# Values estimated by a neural network for known or invented materials (not simulated directly)

* orthorhombic CdSeO₃ (C222₁): ML-r2SCAN+U zero point energy 60.8 meV/atom
* monoclinic PdGd₂As₂O (C2/m): ML-DFT (r2SCAN) zero point energy 32.0 meV/atom
* Si5Se6S4 (I-4): ML-DFT (r2SCAN) zero point energy 46.3 meV/atom
* NaLiSeO4 (P21/c): ML-DFT (r2SCAN) zero point energy 71.6 meV/atom